P8O17 [P21/m] | ML-r2SCAN | low-frequency dielectric constant: 6.35
ScFeO3 [No. 12] | ML-r2SCAN | low-frequency dielectric constant: 16.7
NbV3As4O16 [No. 33] | ML-r2SCAN+U and HSE06 | low-frequency dielectric constant: 16.0
Y2Al2O7 [No. 12] | ML-r2SCAN | low-frequency dielectric constant: 9.3
C6H7ClO4S [No. 19] | ML-r2SCAN | low-frequency dielectric constant: 3.90
CAs2O7 [No. 14] | ML-r2SCAN | low-frequency dielectric constant: 5.79
Sr2CaIn2P4 [No. 164] | ML-r2SCAN and r2SCAN+rVV10 | low-frequency dielectric constant: 16.0
ZnIn2S4 [P2/m] | ML-r2SCAN and r2SCAN+rVV10 | low-frequency dielectric constant: 12.1
Sm2MgS4 [No. 227] | ML-r2SCAN and r2SCAN+rVV10 | low-frequency dielectric constant: 12.6
Na2ZnCdS4O2 [No. 4] | ML-HSEsol | low-frequency dielectric constant: 7.7
SrMoO4 (strontium molybdate(VI)) [No. 88] | ML-PBEsol+U | low-frequency dielectric constant: 9.7
Cs3Sc(BO3)2 [No. 164] | ML-r2SCAN0 | low-frequency dielectric constant: 9.0
Na2SO4 (anhydrous sodium sulfate) [No. 70] | ML-r2SCAN | low-frequency dielectric constant: 5.76
KYMgP2S2O14 [No. 1] | ML-r2SCAN | low-frequency dielectric constant: 6.7
Ti3GeSe8 [Pbcn] | ML-r2SCANh | low-frequency dielectric constant: 26.9
RbAgSO4 [No. 159] | ML-r2SCAN | low-frequency dielectric constant: 6.32